Estimated by a model fitted to DFT

With ML-r²SCAN+rVV10, we obtain for Cr3C(010)/CaI2(0001) (remark: this method failed a lab check: work of separation) a work of separation of 0.38 J/m².
With ML-r²SCAN+rVV10, we obtain for R-3m LaCuO2(01-12) on Pm-3m Na3OCl(100) a work of separation of 0.83 J/m².
With ML-r²SCAN+rVV10, we obtain for cubic ZnS(110)/AgInTe2(110) a work of separation of 0.25 J/m².
Calculations on Imm2 Cu2SnTe3(101) on P63mc CdS(11-20) with ML-r²SCAN+rVV10 (remark: this method failed a lab check: work of separation) yield a work of separation of 0.46 J/m².